Zinc in an interstitial position in zirconium silicate (space group I41/amd, tetragonal) was studied in an ML model of the study of a defect (r2SCAN, against HSE06's band edges) (remark: further charges may be stable), where its E_form (mid-gap Fermi level, growth conditions favoring the defect) equals 2.27 eV.

A substitutional ruthenium impurity at the bismuth site in bismuth disulfide (space group C2/m, monoclinic) was studied in an ML model of the study of a defect (r2SCAN+rVV10, against HSE06's band edges) (remark: further charges may be stable), where its E_form (mid-gap Fermi level, growth conditions favoring the defect) equals 2.16 eV.

Within an ML model of the study of a defect (r2SCAN, against HSE06's band edges, with one trapped carrier's self-interaction removed), a substitutional scandium impurity at the indium site in InAlN2 (indium aluminum nitride) (space group Pna21, orthorhombic) (remark: further charges may be stable) is found to have an E_form (mid-gap Fermi level, growth conditions favoring the defect) of 0.56 eV.

Sr on Ba's site in BaYCuSe3 (space group Cmcm) (in the growth that favours it most) was studied in ML-r2SCAN+rVV10 with HSE06 band edges (remark: further charges may be stable), where its defect formation energy E^f for a mid-gap Fermi level equals 0.09 eV.

A germanium vacancy in Ti2IrCuGe2 (titanium iridium copper germanide) (space group I-42d, tetragonal) (in the growth environment that most promotes this defect) was studied in ML-r2SCAN with HSE06 band edges (remark: further charges may be stable), where its defect formation energy E^f for a mid-gap Fermi level equals 3.50 eV.

Cadmium on the magnesium site in MgCd3O4 (magnesium cadmium oxide) (space group I-42m, tetragonal) (in the growth environment that most promotes this defect) was studied in ML-r2SCAN with HSE06 band edges (remark: further charges may be stable), where its defect formation energy E^f for a mid-gap Fermi level equals 0.12 eV.

Within ML-r2SCAN with HSE06 band edges, a substitutional strontium impurity at the sodium site in Rb2NaAl3F12 (rubidium sodium aluminum fluoride) (space group P21/m, monoclinic) (in the growth environment that most promotes this defect) (remark: further charges may be stable) is found to have a defect formation energy E^f for a mid-gap Fermi level of -1.38 eV.

A tin vacancy in SnCoSF (space group P4/nmm, tetragonal) (in the growth environment that most promotes this defect) was studied in ML-r2SCAN with HSE06 band edges (remark: further charges may be stable), where its defect formation energy E^f for a mid-gap Fermi level equals 0.55 eV.

Within ML-r2SCAN with HSE06 band edges, a beryllium vacancy in BeSi2As2 (space group P-1, triclinic) (in the growth environment that most promotes this defect) (remark: further charges may be stable) is found to have a defect formation energy E^f for a mid-gap Fermi level of 1.52 eV.

Magnesium in an interstitial position in zinc metagermanate (space group R-3, rhombohedral) was studied in an ML model of the study of a defect (r2SCAN, against HSE06's band edges, with one trapped carrier's self-interaction removed) (remark: further charges may be stable), where its E_form (mid-gap Fermi level, growth conditions favoring the defect) equals 0.47 eV.

Within ML-r2SCAN+rVV10 with HSE06 band edges, Gd on Na's site in KNaGd2Te4 (space group C2/m) (in the growth that favours it most) (remark: further charges may be stable) is found to have a defect formation energy E^f for a mid-gap Fermi level of -1.03 eV.

Within ML-r2SCAN with HSE06 band edges, a substitutional oxygen impurity at the phosphorus site in gallium phosphide (space group P63mc, hexagonal) (in the growth environment that most promotes this defect) (remark: further charges may be stable) is found to have a defect formation energy E^f for a mid-gap Fermi level of 2.27 eV.

A substitutional sodium impurity at the mercury site in Ca2YAgHg2O6 (space group P21/m, monoclinic) was studied in an ML model of the study of a defect (r2SCAN, against HSE06's band edges) (remark: further charges may be stable), where its E_form (mid-gap Fermi level, growth conditions favoring the defect) equals 0.61 eV.

Within ML-r2SCAN with HSE06 band edges, copper in an interstitial position in Zn2Si2AsP3 (space group C2, monoclinic) (in the growth environment that most promotes this defect) (remark: further charges may be stable) is found to have a defect formation energy E^f for a mid-gap Fermi level of 1.49 eV.

A substitutional lanthanum impurity at the strontium site in Sr3AlAs3 (strontium aluminum arsenide) (space group Cmce, orthorhombic) (in the growth environment that most promotes this defect) was studied in ML-r2SCAN+rVV10 with HSE06 band edges (remark: further charges may be stable), where its defect formation energy E^f for a mid-gap Fermi level equals 0.25 eV.

A sulfur vacancy in MgHg4S5 (magnesium mercury sulfide) (space group I-4m2, tetragonal) (in the growth environment that most promotes this defect) was studied in ML-r2SCAN+rVV10 with HSE06 band edges (remark: further charges may be stable), where its defect formation energy E^f for a mid-gap Fermi level equals 0.42 eV.